Estimated by a model fitted to DFT

| Formula | Theory | Remark | Work of separation [J/m²] |
|---|---|---|---|
| monoclinic niobium diantimonide (20-1) with a NaCl-type protactinium nitride (111) overlayer | estimated r2SCAN+rVV10 | - | 2.8 |
| B-terminated aluminium diboride-type magnesium diboride (0001)/CuPd(110) interface | estimated r2SCAN+rVV10 | this method has passed no lab check, and failed one on pairs that react | 4.08 |
| body-centered cubic vanadium(100) with a 1T-PtTe₂(0001) overlayer | estimated r2SCAN+rVV10 | - | 2.18 |
| orthorhombic Li₂PdO₂(001) with an orthorhombic bismuth vanadate (001) overlayer | estimated r2SCAN+rVV10 | - | 0.95 |
| I4/mmm TiAl3(001) on Fd-3m LuRh2(100) | estimated r2SCAN+rVV10 | - | 4.42 |
| hexagonal silver cobalt oxide (0001) with a cubic titanium nitride (100) overlayer | estimated r2SCAN+rVV10 | this method failed a lab check: work of separation | 1.22 |
| trigonal CaZn₂P₂(10-11) with a tetragonal Sm₂O₂Te(102) overlayer | estimated r2SCAN+rVV10 | - | 0.86 |
| cubic carbon(111) with a hexagonal beryllium(10-10) overlayer | estimated r2SCAN+rVV10 | this method failed a lab check: work of separation | 4.25 |
| cubic perovskite strontium manganite (100) with a tetragonal Cr₅B₃(101) overlayer | estimated r2SCAN+rVV10 | this method failed a lab check: work of separation | 3.87 |
| P63mc AlN(0001)B on 4H SiC(0001)B | estimated r2SCAN+rVV10 | - | 3.47 |
| Fm-3m Pd(111) on Pm-3m PrCd(100) | estimated r2SCAN+rVV10 | - | 4.17 |
| Fd-3m LaRu2(110) on Pm-3m ZrRu(110) | estimated r2SCAN+rVV10 | - | 3.66 |